Surrogate-model predictions

Calculations on the P6_222 TaGe2(10-11)/I4/mmm TiAl3(112) interface with estimated r2SCAN+rVV10 yield a work of separation (WoS) of 2.66 J/m^2.

With estimated r2SCAN+rVV10, we obtain for the P4/mmm NbIr(101)/P-6m2 MoP(10-11) interface a work of separation (WoS) of 4.16 J/m^2.

With estimated r2SCAN+rVV10, we obtain for the P-3m1 ZrTe2(0001)/P-3m1 Mg3Sb2(10-11) interface (remark: this method failed a lab check: work of separation) a work of separation (WoS) of 0.42 J/m^2.

With estimated r2SCAN+rVV10, we obtain for Cmc21 Si2N2O(110) on P63/mmc LiO(0001) a work of separation (WoS) of 1.81 J/m^2.

Calculations on the Pca2_1 ZrO2(100)/R-3c InF3(10-14) interface with estimated r2SCAN+rVV10 yield a work of separation (WoS) of 1.91 J/m^2.

Calculations on the I-42d CuGaS2(103)/I4/mmm Ba2HfS4(001) interface with estimated r2SCAN+rVV10 yield a work of separation (WoS) of 0.7 J/m^2.

Calculations on P-3m1 TiSe2(0001) on Pm-3n Nb3Pt(111) with estimated r2SCAN+rVV10 yield a work of separation (WoS) of 2.58 J/m^2.

With estimated r2SCAN+rVV10, we obtain for the P6_3/mmc CaIn2P2(10-10)/Fm-3m PbS(110) interface a work of separation (WoS) of 0.56 J/m^2.

Calculations on the Fm-3m PbTe(110)/P4_2/nmc ZrO2(100) interface with estimated r2SCAN+rVV10 yield a work of separation (WoS) of 0.64 J/m^2.

Calculations on the I4/mcm V5Si3(100)/Pm-3m Ca3BiN(100) interface with estimated r2SCAN+rVV10 (remark: this method failed a lab check: work of separation) yield a work of separation (WoS) of 2.57 J/m^2.

Calculations on F-43m AlP(110) on F-43m ScNiSb(110) with estimated r2SCAN+rVV10 yield a work of separation (WoS) of 1.49 J/m^2.

Calculations on P63/mcm Zr5Ge3(10-10) on P63/mmc Zr(10-11) with estimated r2SCAN+rVV10 yield a work of separation (WoS) of 3.4 J/m^2.

Calculations on Os(0001) in contact with LaAlO3(11−20) with estimated r2SCAN+rVV10 (remark: this method failed a lab check: a work of adhesion's change between two substrates) yield an interfacial cleavage energy of 1.54 J/m^2.

With estimated r2SCAN+rVV10, we obtain for Fd-3m LiZn(111) on Imm2 Cu2SnTe3(121) a work of separation (WoS) of 1.41 J/m^2.

With estimated r2SCAN+rVV10, we obtain for the I4_1/amd Sn(110)/I4/mcm Hf2Si(101) interface a work of separation (WoS) of 2.7 J/m^2.

With estimated r2SCAN+rVV10, we obtain for the Fm-3m LuS(100)/P6_3/mmc Ti2GaC(0001) interface a work of separation (WoS) of 2.47 J/m^2.

With estimated r2SCAN+rVV10, we obtain for R32 Ni3S2(10-11) on P4/mmm FePt(101) a work of separation (WoS) of 2.11 J/m^2.

With estimated r2SCAN+rVV10, we obtain for I4/mcm RbN3(100) on P-421m BaSe3(100) a work of separation (WoS) of 0.28 J/m^2.

Calculations on the Pm-3m TbHg(100)/F-43m ZnTe(110) interface with estimated r2SCAN+rVV10 (remark: this method failed a lab check: work of separation) yield a work of separation (WoS) of 1.88 J/m^2.

With estimated r2SCAN+rVV10, we obtain for CoAl(110) on IrSi(011) (MnP structure) (remark: this method has passed no lab check, and failed one on pairs that react) an interfacial cleavage energy of 3.43 J/m^2.

With estimated r2SCAN+rVV10, we obtain for the Pm-3m YZn(110)/Fm-3m Ni(100) interface a work of separation (WoS) of 3.92 J/m^2.

Calculations on CoAl(110) on RuSi(110) (caesium chloride structure) with estimated r2SCAN+rVV10 (remark: this method has passed no lab check, and failed one on pairs that react) yield an interfacial cleavage energy of 4.22 J/m^2.

With estimated r2SCAN+rVV10, we obtain for the C2/c Ta2O5(100)/Pca2_1 HfO2(110) interface a work of separation (WoS) of 2.01 J/m^2.

With estimated r2SCAN+rVV10, we obtain for Pnma Sb2S3(100) on Pm-3m RbGeI3(100) a work of separation (WoS) of 0.29 J/m^2.